Estimated by a model fitted to DFT

Calculations on one Sr atom in place of a host Hf atom immediately neighbouring substitutional Si on the O site in monoclinic HfO2 (P21/c) with estimated HSE06 (remark: shallow levels aren't counted) yield a E(-3/-4) − E_VBM of 4.3 eV.